1. Cs$_5$BiO$_4$ [C2/m], Cs on the Bi site: ML-r2SCAN with HSE06 band edges (remark: further charges may be stable) (1+/0) donor level above the valence band 0.81 eV
2. amorphous Si84La16 oxide: ML-DFT-r2SCAN (remark: a learned potential made the glass) ΔE$_f$ -3.04 eV per atom
3. amorphous Te$_{40}$Ge$_{28}$As$_{18}$P$_{14}$: ML-r2SCAN with HSE06's shift (remark: a learned potential made the glass; this method failed a lab check) estimated Tauc gap 0.49 eV
4. ErAlO$_3$ (erbium orthoaluminate) [C2/c]: ML-r2SCANh (remark: without LO-TO splitting) highest Γ-point phonon frequency 890 cm^-1
5. P63mc ZnO(11-20) on C2/m ZnV2O6(001): ML-r2SCAN+rVV10 (remark: this method failed a lab check) work of separation 1.19 J/m2
6. Te$_7$Pd$_9$ [I4/mmm], Te/Pd site exchange, charge: 0: ML-DFT-r2SCAN energy required to interchange two atoms on nearby lattice sites 1.94 eV
7. Sr$_2$(BO$_3$)Br [P$\bar{3}$m1]: ML-DFT-HSE06 ion-clamped dielectric constant 2.79
8. amorphous Pb76Si24 oxide: ML-DFT-r2SCAN (remark: a learned potential made the glass) static dielectric constant ε$_0$ 17.2
9. OsSiS (100) surface [P2$_1$/c]: ML-DFT-r2SCAN E$_{surf}$ 1.36 J/m2
10. MgRu2Sn2 [P4/mbm], (310) surface: ML-RPBE E$_{ads}$(O) from RPBE -0.23 eV
11. 1L molybdenum diselenide/silver (111) interface: ML-r2SCAN+rVV10 with HSE06 band edges (remark: this method failed a lab check) E$_c$ − E$_F$ at the interface 0.46 eV
12. Ti4Ta2Mo [P-1]: ML-DFT-r2SCAN estimated E$_{gap}$ 0.00 eV
13. SrZrSeO$_6$ [C2]: ML-DFT-r2SCAN electron effective mass m* 0.90 m_e
14. BaCaZrTiO$_6$ [P2$_1$]: ML-DFT-HSE06 ion-clamped dielectric constant 4.55
15. nickel monoaluminide/germanium (110) stack: ML-r2SCAN with HSE06 band edges (remark: this method failed a lab check) E$_c$ − E$_F$ at the interface 0.48 eV
16. AgMn2AlO6 [P1]: ML-r2SCAN+U modulus of rigidity 67 GPa
17. platinum (001) in contact with dinickel boride (101): ML-r2SCAN+rVV10 (remark: this method failed a lab check) work of separation 4.47 J/m2
18. a-SiO$_2$/a-HfO$_2$ interface with Y–V oxide interlayer (cation ratio 75:25): ML-DFT-r2SCAN (remark: a learned potential made the glass; this method failed a lab check; the HfO2 is largely crystalline) threshold voltage shift ΔV$_{th}$ -0.314 V
19. Pd$_2$GaAl$_8$ [C2/m]: ML-DFT-r2SCAN ΔE$_f$ -0.33 eV per atom
20. SrGeAs$_2$ [I$\bar{4}$2d]: ML-r2SCAN and r2SCAN+rVV10 ion-clamped dielectric constant 10.7
21. AuOCl [R-3], O on Cl's site: ML-DFT-HSE06 (remark: further charges may be stable) (1+/0) donor level above the valence band 0.37 eV
22. EuCoSi$_2$O$_6$ [C2/c]: ML-r2SCAN+U (remark: without LO-TO splitting) highest Γ-point phonon frequency 1044 cm^-1
23. HgBe$_2$Te$_3$ (116) surface [I$\bar{4}$m2], from the bulk band edges: ML-r2SCAN+rVV10 ionization potential (IP) 5.15 eV
24. amorphous B$_2$O$_3$-TiO$_2$-Al$_2$O$_3$ (molar ratio 26.3:49.6:24.1): ML-r2SCAN+rVV10 (remark: a learned potential made the glass) Young's modulus 97 GPa
25. C$_7$H$_8$O$_9$PbGe [P$\bar{1}$]: ML-r2SCAN+rVV10 electron effective mass m* 4.5 m_e
26. SrY$_2$CoO$_5$ [Immm]: ML-DFT-HSE06 estimated E$_{gap}$ 3.11 eV
27. NH4LuP2O7 [No. 14]: ML-DFT-r2SCAN modulus of rigidity 31.4 GPa
28. CdNi$_2$Cl$_8$ [C2]: ML-r2SCAN+U bulk elastic modulus 15.0 GPa
29. Ba$_6$Fe$_2$O [P2$_1$/c]: ML-DFT-r2SCAN estimated E$_{gap}$ 0.00 eV
30. CaSm$_3$Mg$_3$Sn$_6$Rh [C2/m]: ML-DFT-r2SCAN resistivity ρ at 300 K 54 micro-ohm cm
31. amorphous Se$_{87}$Ga$_5$Sb$_4$S$_4$: ML-r2SCAN+D3 (remark: a learned potential made the glass) estimated bandgap without tail states 1.41 eV
32. HfMoO$_5$ [P4/n]: ML-DFT-HSE06 estimated E$_{gap}$ 3.84 eV